Learned estimates of DFT results for possibly hypothetical materials (not calculations)

With ML-r2SCAN, we obtain for CaY$_6$In$_6$ in Immm a L* (CIELAB colour) of 79.

Calculations on Ba$_3$CaSc$_3$Te$_8$ in R$\bar{3}$m with ML-r2SCAN+rVV10 yield a L* (CIELAB colour) of 60.